amorphous Zn54S35Si11 oxide by ML-r2SCAN+rVV10 (remark: a learned potential made the glass) -> elastic modulus 59 GPa
Fe3Rh6In (P21/m), (101) surface by ML-DFT (r2SCAN) -> work function Φ 4.45 eV
amorphous Al₀.₇₅Zr₀.₂₅O₀.₆₅N₀.₆₅ by ML-DFT (r2SCAN) (remark: a learned potential made the glass) -> static relative permittivity 14.1
amorphous Si₀.₆B₀.₂₅Ca₀.₁₅O₁.₀₇N₀.₄₄ by ML-r2SCAN with HSE06's shift (remark: a learned potential made the glass; this method failed a lab check) -> predicted Tauc gap energy E_T 5.51 eV
tetragonal NdOBr(001) covered by cubic HoTl(110) by ML-r2SCAN+rVV10 with HSE06 band edges (remark: this method failed a lab check; 4f levels left out) -> electron injection barrier 0.94 eV
In₀.₅₆₂₅Al₀.₄₃₇₅As₀.₅₆₂₅Sb₀.₄₃₇₅/Zn₀.₁₂₅Mg₀.₈₇₅S₀.₃₇₅Te₀.₆₂₅, coherently strained to (001)-oriented In₀.₂₅Al₀.₇₅Sb by ML-HSE06 + SOC (remark: this method failed a lab check) -> VBO (In₀.₅₆₂₅Al₀.₄₃₇₅As₀.₅₆₂₅Sb₀.₄₃₇₅ relative to Zn₀.₁₂₅Mg₀.₈₇₅S₀.₃₇₅Te₀.₆₂₅) 1.02 eV
amorphous Al0.9Tm0.1O1.5 on Ge by ML-r2SCAN with hybrid band edges (remark: a learned potential made the glass; this method failed a lab check; 4f levels left out) -> CBO (Al₀.₉Tm₀.₁O₁.₅ relative to Ge) 2.83 eV
Ba₂Mo₂N₅ (C2/m) by ML-HSE06+D3 -> predicted E_gap 0.04 eV
Ti3NbS4 (Cmmm), (201) surface by ML-DFT (r2SCAN) -> work function Φ 3.52 eV
PtSr₂Zn₃ (Fmmm) by ML-DFT (r2SCAN) -> formation energy from the elements -0.49 eV/atom
Mn₃N₃Ti (Cmc2₁) by ML-DFT-PBEsol -> electrical resistivity at 300 K 106 μΩ cm
cubic CeO₂(110)/zinc-blende BeTe(100) heterostructure by ML-r2SCAN+rVV10 with HSE06 band edges -> VBO (CeO₂ relative to BeTe) -2.75 eV
AgBa₂H₄ (P2₁/c) by ML-G0W0 with spin-orbit coupling -> predicted E_gap 2.12 eV
amorphous Te25Sb20As9Se46 by ML-r2SCAN+D3 (remark: a learned potential made the glass) -> formation energy -0.04 eV/atom
K₂WO₄ (potassium wolframate) (Fddd) by ML-hybrid DFT (HSE06) -> predicted E_gap 6.15 eV
Pt(111) on W-ended W2B(001) (CuAl2 structure) by ML-r2SCAN+rVV10 (remark: this method failed a lab check) -> interface separation energy 5.93 J m⁻²
Bi₁₀S₅Se₄Te₆ (Pnma) by ML-r2SCAN and r2SCAN+rVV10 -> ε_∞ 17.7
SrHfO₃/Sr₀.₅Pb₀.₅HfO₃, coherently strained to (001)-oriented PbHf₀.₇₅Ti₀.₂₅O₃ by an ML model of a dielectric-dependent hybrid + SOC (remark: this method failed a lab check) -> CBO (Sr₀.₅Pb₀.₅HfO₃ relative to SrHfO₃) -0.94 eV
F₆LiV (R-3) by ML-DFT (r2SCAN) -> formation energy from the elements -3.08 eV/atom
cubic GeTe(110) covered by monoclinic TaAs₂(20-1) by ML-r2SCAN+rVV10 with HSE06 band edges (remark: this method failed a lab check) -> electron injection barrier 0.39 eV
amorphous Nb2O5–HfO2–ZrO2 (40.8 mol% Nb2O5, 39.4 mol% HfO2, 19.7 mol% ZrO2) by ML-r2SCAN+rVV10 (remark: a learned potential made the glass) -> formation energy -3.18 eV/atom
RbSb3O5F2 (P1) by ML-DFT (r2SCAN) -> electron band mass 1.09 m_e
Ca3Fe2O6 (I4/mmm) by ML-r2SCAN+U -> m_h* 1.09 m_e
film of Zr₂Ag on 6H-SiC(000-1) by ML-r2SCAN with HSE06 band edges (remark: this method failed a lab check) -> electron injection barrier 1.07 eV